Machine-learning estimates, not calculations

Formula  Theory  Remark  Interfacial work of separation [J/m2]
tetragonal InBi (001)/cubic C (110) junction  ML-r2SCAN+rVV10  this method failed a lab check: work of separation  1.52